tantalum carbide (100)/tin diselenide monolayer contact; ML-r2SCAN+rVV10 with HSE06 band edges (remark: this method failed a lab check); electron barrier: 0.0 eV
gold(110)/MoSSe monolayer (Se side down) contact; ML-r2SCAN+rVV10 with HSE06 band edges (remark: this method failed a lab check); electron barrier: 0.7 eV
graphite/gallium telluride monolayer contact; ML-r2SCAN+rVV10 with HSE06 band edges (remark: this method failed a lab check); electron barrier: 1.0 eV
copper(100)/palladium diselenide monolayer contact; ML-r2SCAN+rVV10 with HSE06 band edges (remark: this method failed a lab check); electron barrier: 0.9 eV
Nb2CS2/h-BN monolayer contact; ML-r2SCAN+rVV10 with HSE06 band edges (remark: this method failed a lab check); electron barrier: 4.0 eV
zirconium silicon sulfide/α-In2Se3 monolayer (octahedral indium down) contact; ML-r2SCAN+rVV10 with HSE06 band edges (remark: this method failed a lab check); electron barrier: -0.2 eV
iron(110)/platinum disulfide monolayer contact; ML-r2SCAN+rVV10 with HSE06 band edges (remark: this method failed a lab check); electron barrier: 1.3 eV
monolayer PbI2 on PdBi2; ML-r2SCAN+rVV10 with HSE06 band edges (remark: this method failed a lab check); electron barrier: -0.3 eV
palladium(111)/tin diselenide monolayer contact; ML-r2SCAN+rVV10 with HSE06 band edges (remark: this method failed a lab check); electron barrier: 0.2 eV
monolayer Sb2Te3 on MoSi2(110); ML-r2SCAN+rVV10 with HSE06 band edges (remark: this method failed a lab check); electron barrier: -0.2 eV
dicalcium nitride/phosphorene monolayer contact; ML-r2SCAN+rVV10 with HSE06 band edges (remark: this method failed a lab check); electron barrier: 0.3 eV
gold(100)/platinum disulfide monolayer contact; ML-r2SCAN+rVV10 with HSE06 band edges (remark: this method failed a lab check); electron barrier: 0.9 eV
monolayer α-In2Se3 (octahedral In down) on Ni(100); ML-r2SCAN+rVV10 with HSE06 band edges (remark: this method failed a lab check); electron barrier: 0.0 eV
Td-WTe2/molybdenum diselenide monolayer contact; ML-r2SCAN+rVV10 with HSE06 band edges (remark: this method failed a lab check); electron barrier: 0.8 eV
dicalcium nitride/WSSe monolayer (Se side down) contact; ML-r2SCAN+rVV10 with HSE06 band edges (remark: this method failed a lab check); electron barrier: 0.5 eV
ruthenium aluminide (110)/zirconium disulfide monolayer contact; ML-r2SCAN+rVV10 with HSE06 band edges (remark: this method failed a lab check); electron barrier: 0.6 eV